Machine-learning estimates, not calculations

Ag(111)/Ni3Se2(10-11) junction by surrogate r²SCAN+rVV10 => work of separation per unit area 1.25 J/m2
NdZn(111)/AlSb(111)B junction by surrogate r²SCAN+rVV10 (remark: this method failed a lab check: work of separation) => work of separation per unit area 2.1 J/m2
Y5Ge3(10-10)/CrSi2(10-10) junction by surrogate r²SCAN+rVV10 (remark: this method failed a lab check: work of separation) => work of separation per unit area 3.49 J/m2
CaO2(001)/Mg3Sb2(10-11) junction by surrogate r²SCAN+rVV10 => work of separation per unit area 0.65 J/m2
Ce(001) on top of OsB2(110) by surrogate r²SCAN+rVV10 (remark: this method has passed no lab check, and failed one on pairs that react) => interface separation energy 3.9 J/m2
HfB12(100)/BaSe(100) junction by surrogate r²SCAN+rVV10 (remark: this method failed a lab check: work of separation) => work of separation per unit area 0.9 J/m2
Ni3Se2(01-12)/TlBiS2(10-14) junction by surrogate r²SCAN+rVV10 (remark: this method failed a lab check: work of separation) => work of separation per unit area 0.37 J/m2
tetragonal MoO2(100)/hexagonal Co(0001) junction by surrogate r²SCAN+rVV10 => work of separation per unit area 1.91 J/m2